Compound & Symmetry & Method & Estimated E_gap [eV] \\
\hline
tetragonal Pd₉Si₂Sr & P4/mmm & ML-r²SCAN & 0.00 \\
hexagonal C₂PtTi₃ & P6₃/mmc & ML-r²SCAN & 0.00 \\